ML estimates for possibly hypothetical materials

[ML-DFT-r2SCAN] Ba3Pt on amorphous HfO2 (remark: a learned potential made the glass; this method failed a lab check): effective gate work function φ_m,eff = 3.2 eV